compound  space group  functional  optical birefringence
gallium orthoniobate  No. 5  ML-r2SCAN  0.122